Learned estimates of DFT results for known or invented materials (not simulated directly):

We ran ML-r2SCAN+rVV10 with HSE06 band edges on Fm-3m Mg2Ge(111) on Cc Cu2GeS3(010), fit 2 and found that its electron barrier from Cu2GeS3 into Mg2Ge is -0.23 eV.

We ran ML-r2SCAN+rVV10 with HSE06 band edges on the YScO3(100)/LiZnP(110) heterointerface and found that its electron barrier from LiZnP into YScO3 is 1.46 eV.

When P-3m1 MgO2H2(0001) on R-3m B6As(01-12) is calculated with ML-r2SCAN+rVV10 with HSE06 band edges, the electron barrier from B6As into MgO2H2 is 3.91 eV.

When the RbNdSe2(10-11)/InGaP2(001) [zincblende (100)] heterointerface is calculated with ML-r2SCAN+rVV10 with HSE06 band edges (remark: 4f levels left out), the electron barrier from InGaP2 into RbNdSe2 is -0.30 eV.

We ran ML-r2SCAN+rVV10 with HSE06 band edges on the TlCl(110)/BAs(110) heterointerface and found that its electron barrier from BAs into TlCl is -1.24 eV.

When the MgAl2C2(0001)/MgS(100) heterointerface is calculated with ML-r2SCAN+rVV10 with HSE06 band edges, the electron barrier from MgS into MgAl2C2 is 0.58 eV.

We ran ML-r2SCAN+rVV10 with HSE06 band edges on the LaOBr(001)/K2O(110) heterointerface, fit 3 and found that its electron barrier from K2O into LaOBr is -1.70 eV.

We ran ML-r2SCAN+rVV10 with HSE06 band edges on the ZnGeAs2(110)/RbYS2(10-14) heterointerface and found that its electron barrier from RbYS2 into ZnGeAs2 is -0.75 eV.

We ran ML-r2SCAN+rVV10 with HSE06 band edges on the Cu2CdSiTe4(110)/ScNbO4(110) heterointerface and found that its electron barrier from ScNbO4 into Cu2CdSiTe4 is -0.44 eV.

We ran ML-r2SCAN+rVV10 with HSE06 band edges on Fm-3m Cs2PbCl6(111) on Fm-3m Li2O(111) and found that its electron barrier from Li2O into Cs2PbCl6 is -5.36 eV.

We ran ML-r2SCAN+rVV10 with HSE06 band edges on P-43m Cu3TaTe4(110) on P42/mnm TiO2(100) and found that its electron barrier from TiO2 into Cu3TaTe4 is 0.98 eV.

We ran ML-r2SCAN+rVV10 with HSE06 band edges on the CaS(100)/K2PtS2(013) heterointerface, fit 2 and found that its electron barrier from K2PtS2 into CaS is 0.11 eV.

When Pmc21 AlInN2(100) [wurtzite (11-20)] on F-43m TiNiSn(110) is calculated with ML-r2SCAN+rVV10 with HSE06 band edges, the electron barrier from TiNiSn into AlInN2 is 0.38 eV.

When the ZnGeAs2(110)/KLaO2(0001) heterointerface is calculated with ML-r2SCAN+rVV10 with HSE06 band edges, the electron barrier from KLaO2 into ZnGeAs2 is -4.27 eV.

When the K2SiF6(110)/SnS2(0001) heterointerface is calculated with ML-r2SCAN+rVV10 with HSE06 band edges, the electron barrier from SnS2 into K2SiF6 is 4.80 eV.

We ran ML-r2SCAN+rVV10 with HSE06 band edges on R-3m KLaO2(0001) on Fd-3m Si(100) and found that its electron barrier from Si into KLaO2 is 3.69 eV.